# Surrogate-model predictions for known or invented materials

When a VNi2Ga/BeTe (001) stack is calculated with ML-r2SCAN, the interfacial energy γ is 0.91 J/m².
When Fm-3m TiN(100) on Cmcm TlI(001) is calculated with ML-r2SCAN+rVV10 with HSE06 band edges (remark: this method failed a lab check), the Schottky barrier to the conduction band is 0.01 eV.
We ran ML-r2SCAN with HSE06 band edges on Ca on Nd's site in NdMoO4Br (P-1) (in the growth that favours it most) (remark: further charges may be stable) and found that its ΔH_f (E_F = E_VBM + E_g/2) is 1.06 eV.
When LiAlMo4O8 (P63mc) is calculated with ML-r2SCAN+U (remark: without LO-TO splitting), the top zone-centre optical mode is 740 cm^-1.
When non-crystalline TaB (atomic ratio Ta:B = 61:39) is calculated with ML-r2SCAN+rVV10 (remark: a learned potential made the glass), the density is 14.11 g/cm³.
When the (10-11) face of HfTa11C6 (P31m) is calculated with ML-r2SCAN, the surface energy per unit area is 3.10 J/m².
We ran ML-r2SCAN on NaRb2AsO4 (I-42m) and found that its effective mass of electrons is 0.44 m_0.
We ran ML-r2SCAN on Cu3Al/a-SiO2 (remark: a learned potential made the glass; this method failed a lab check) and found that its effective gate work function φ_m,eff is 4.12 eV.
When LaPrHfSbAsF4 (P212121) is calculated with ML-r2SCAN, the ΔH_f is -3.06 eV atom⁻¹.
When the (112) face of HoPd2In7 (I4/mmm) is calculated with ML-r2SCAN, the vacuum work function is 4.09 eV.
When the (20-1) face of CuTaWO7 (Cc) is calculated with ML-r2SCAN, the valence band maximum below the vacuum level is 7.62 eV.
When Ir (001) bonded to tugarinovite-type WO2 (100) is calculated with ML-r2SCAN+rVV10 (remark: this method failed a lab check), the ideal work of separation is 2.70 J/m².
When Y3In3Sb2O14 (C2/m) is calculated with ML-HSE06, the electronic contribution to the dielectric constant is 3.90.
When the (10-12) face of Zr4AlN3 (P63/mmc) is calculated with ML-r2SCAN+rVV10, the vacuum work function is 3.18 eV.
We ran ML-r2SCAN+rVV10 on amorphous Si18P9Te52S21 (remark: a learned potential made the glass) and found that its elastic modulus (E) is 16.3 GPa.
We ran an ML model of a dielectric-dependent hybrid + spin-orbit coupling on the SrZr0.25Sn0.75O3/NaNbO3 interface, (001) orientation, at the in-plane lattice constant of Ba0.5Sr0.5HfO3 (remark: this method failed a lab check) and found that its conduction-band edge of the second layer above that of the first layer is -1.50 eV.
We ran ML-r2SCAN on the (111) face of ScTa2C (Cmmm) and found that its O adsorption energy (r2SCAN) is -3.44 eV.
We ran ML-HSE06 on Cs3FeSeS2 (I4/mmm) and found that its estimated E_gap is 2.32 eV.
When two-layer PtPTe4 is calculated with ML-r2SCAN+rVV10 (remark: this method failed a lab check), the W_sep is 0.391 J/m².
When the (11-3) face of Tl3Sc3HfS8 (R-3m) (from the bulk band edges) is calculated with ML-r2SCAN+rVV10, the valence band maximum below the vacuum level is 4.90 eV.
When the (010) surface of MgHg2Te2S (Cmc21) is calculated with ML-r2SCAN+rVV10, the valence band maximum below the vacuum level is 5.67 eV.
We ran ML-r2SCANh on Na2Cu2Si4O11 (P-1) (remark: without LO-TO splitting) and found that its top zone-centre optical mode is 1153 cm^-1.
We ran ML-r2SCAN+rVV10 on the K3As (10-10)/MgSb2O6 (101) interface (remark: this method failed a lab check) and found that its ideal work of separation is 1.45 J/m².
We ran ML-r2SCAN on a ZrOs/Si (001) stack and found that its interfacial energy γ is 0.71 J/m².